Estimated by a model fitted to DFT

Q: What does ML-estimated r²SCAN+rVV10 give for a SrSn2As2(0001)/Ti3SiC2(0001) stack?
A: The work of separation is 2.05 J/m².

Q: What does ML-estimated r²SCAN+rVV10 give for Fd-3m ZnAl2O4(111) on R3m MoS2(0001)?
A: The work of separation is 1.01 J/m².

Task: estimate the ML-estimated r²SCAN+rVV10 result for a Sr2Si(100)/TbN(100) stack.
Answer: work of separation 0.76 J/m²

Q: What does ML-estimated r²SCAN+rVV10 give for a SrSn(010)/Gd2BiO2(103) stack?
A: The work of separation is 0.9 J/m².

Q: What does ML-estimated r²SCAN+rVV10 give for a TiSe(10-10)/NaTmS2(0001) stack (remark: this method failed a lab check: work of separation)?
A: The work of separation is 0.24 J/m².

Task: estimate the ML-estimated r²SCAN+rVV10 result for a Pd(100)/triclinic HfZrO4(101) [baddeleyite (-101)] stack (remark: this method failed a lab check: work of separation).
Answer: work of separation 1.39 J/m²

Q: What does ML-estimated r²SCAN+rVV10 give for Pm-3m PdCu3(111) on Fm-3m Ni(110)?
A: The work of separation is 3.47 J/m².

Q: What does ML-estimated r²SCAN+rVV10 give for Pm-3m TlCl(100) on Fm-3m PbS(100)?
A: The work of separation is 0.27 J/m².